However they are worded, all statements below give machine-learned estimates of the named method's results, not calculations or measurements. Some random noise has been added.

For a nearest-neighbor Nb_W–O_i pair in 2H-WSe2 (#194), the binding energy (positive if they attract) (between neutral defects) at the surrogate hybrid DFT (HSE06) level of theory is 0.9 eV.
The binding energy (positive if they attract) (between neutral defects) for a vacancy on the Si sublattice adjacent to Si-site vanadium in zinc-blende SiGe (ordered alloy structure), according to surrogate hybrid DFT (HSE06), is 2.35 eV.
Surrogate hybrid DFT (HSE06) predicts the Eb (positive = bound) for neutral defects for a pair made of vanadium at the boron position and strontium at the boron position in zinc-blende BN to be 4.3 eV.
As for Bi(0001)/niobium monoxide-structured NbO(110) with N at 9.5 atoms per nm² between film and substrate (remark: not checked against measurements), the relaxed separation work (lower of the values for leaving the impurity on the film or on the substrate) with surrogate DFT (r2SCAN) comes out at 0.4 J m⁻².
The surrogate DFT (r2SCAN) number for the relaxed interfacial work of separation of the Os(0001)/Ga$_2$O$_3$(100) (β-gallia type) stack with 0.62 ML of C between the layers (remark: not checked against measurements) is about 0.16 J m⁻².
What does surrogate DFT (r2SCAN) give for the work of adhesion (energy per area to part the interface into relaxed surfaces, leaving the impurity where the energy is lower) of an interface holding 11.9 atoms/nm² of S between Ag(111) and rock salt-structured VN(001) (remark: not checked against measurements)? 0.63 J m⁻².
Surrogate hybrid DFT (HSE06) predicts the binding energy (positive if they attract) (between neutral defects) for interstitial F next to interstitial Ta in rhombohedral LaAlO3 (R-3c) to be 4.7 eV.
Using surrogate DFT (r2SCAN), we find that the segregation energy for an interface between YCu$_2$ and Ge(001) containing a single Te atom replacing Ge (remark: an idealized interface) is -2.9 eV.
The surrogate hybrid DFT (HSE06) number for the binding energy (energy released when two neutral defects form a neutral pair) of a defect pair in 1L-MoS$_2$ with a single Cu adatom next to an extra Mo atom on the monolayer is 0.3 eV.
Surrogate DFT (r2SCAN) puts the dopant segregation energy (best interface site relative to the semiconductor interior, negative if the interface is preferred) for C at an interstitial site at the Si(110) face beneath a layer of CoSi$_2$ (remark: an idealized interface) at -2.05 eV.
Going by surrogate hybrid DFT (HSE06), the pair binding energy (neutral defects, positive if bound) for a tungsten–zirconium defect pair (WCu–ZrCu) in cuprite (red copper oxide) should be 2.5 eV.
For Cu at an interstitial site at the plane of contact between Sc$_5$Si$_3$ and SiGe(001) (remark: an idealized interface), the segregation energy per dopant atom at the surrogate DFT (r2SCAN) level of theory is -1.71 eV.
Within surrogate DFT (r2SCAN), the relaxed adhesion energy (work per area to split the interface, minimized over which surface keeps the impurity) for Sr(001)/Ti-terminated aluminium diboride-structured TiB$_2$(0001) with 9.9e14 atoms/cm² of H between film and substrate (remark: not checked against measurements) comes to about 0.8 J m⁻².
We consider an overlayer of Al(001) on rock salt-structured LiF(001) with P at an areal density of 2.8 nm^-2 at the buried interface (remark: this method failed a lab check: a work of adhesion's change between two substrates), for which the surrogate r2SCAN+rVV10 work of separation after relaxation is 0.2 J m⁻².
As for a layer of Tl(0001) on a substrate of antifluorite-structured Na$_2$O(111) with S at a coverage of 1/3 ML sandwiched between them (remark: this method failed a lab check: a work of adhesion's change between two substrates), the relaxed work of adhesion with surrogate r2SCAN+rVV10 comes out at about 0.65 J m⁻².
At the surrogate DFT (r2SCAN) level, the best-site segregation energy for interstitial Al at the interface that SiGe(110) forms with Sc (remark: an idealized interface) is -2.8 eV.
Using surrogate r2SCAN+rVV10, we find that the separation energy per unit area (after relaxation, impurity kept on the side that minimizes the energy) for CuAu(101)/B-terminated aluminium diboride-structured NbB$_2$(0001) with 9.0 atoms of N per square nanometre between film and substrate (remark: this method has passed no lab check, and failed one on pairs that react) is 0.6 J m⁻².
System: the hydrogen–boron complex (H(As)–Bᵢ) in aluminium arsenide; functional: surrogate hybrid DFT (HSE06); association energy for neutral pair from neutral constituents (isolated defects minus complex): about 4.43 eV.
